Values estimated by a neural network for materials that may not exist (not simulated directly)

1. C5H12Cl2N4OZn in P-1: ML-r2SCAN meta-GGA r2SCAN gap without the coupling 4.94 eV
2. triclinic MgAl₂Sb₂As₃S₉O₈ in P1̄: ML-r2SCAN shifted to the HSE06 gap birefringence at long wavelengths 0.239
3. tetragonal Hf₂MnGa in P4/mmm: ML-r2SCAN meta-GGA absorption of a small sphere in water (700 to 1350 nm) 2.92 μm²/μm³
4. orthorhombic Pd₂ScCu₄Ge₂Si₂ in Immm: ML-r2SCAN meta-GGA hydrostatic bulk modulus 138 GPa
5. triclinic Ca₂Ti₄ZnBi₈O₆ in P1: ML-r2SCAN meta-GGA elastic constant (C11) 98 GPa
6. orthorhombic BaRhPb in Pnma: ML-r2SCAN meta-GGA highest plasma frequency 3.57 eV
7. BaW2TeO9 in P21, interstitial H, in the growth that favours it most: ML-r2SCAN with HSE06 band edges (remark: further charges may be stable) formation energy with Fermi level at valence band top (charge -1) 5.44 eV
8. cubic Sc₆Nb₃Mo₂N₁₀ in P4̄3m: ML-r2SCAN+rVV10 interband ε2 (5 eV) 6.89
9. monoclinic Y₃Tm₈CuO₁₄ in P2₁/c, temp. 300 K: ML-r2SCAN meta-GGA isochoric heat capacity 2.37 MJ/(m³ K)
10. tetragonal Nb₃Ir₂Au in P4/mmm: ML-r2SCAN meta-GGA sunlight absorbed by an opaque piece 36.1 %
11. Mn2TaIr in P4/mmm: ML-r2SCAN meta-GGA resistivity times mean free path 15.8 ×10⁻¹⁶ Ω m²
12. amorphous Zn43Ga25Sn19In13 oxide: ML-r2SCAN+rVV10 (remark: a learned potential made the glass) mean bond length 2.010 Å
13. tetragonal YAgFe₂ in P4mm: ML-r2SCAN meta-GGA largest atomic moment 2.94 μB
14. monoclinic Ag₂GeS₃ in Cc: ML-r2SCAN meta-GGA ionic permittivity 3.36
15. Sr(111) on Si3N4(10−10) (β-silicon nitride structure): ML-r2SCAN+rVV10 spacing 1.75 Å
16. orthorhombic AlCdCl₃ in Pnma: ML-r2SCAN+SOC conduction spin splitting 0.0 meV